Learned estimates of DFT results for real and hypothetical materials.

Calculations on Ge7AsPt7RhSe8 [C2/m, #12] with ML-DFT-r2SCAN yield a distance to the next conduction band of 0.28 eV.
With ML-DFT-r2SCAN, we obtain for Sr3Mo2O7 [C2/c, #15] a distance to the next conduction band of 0.06 eV.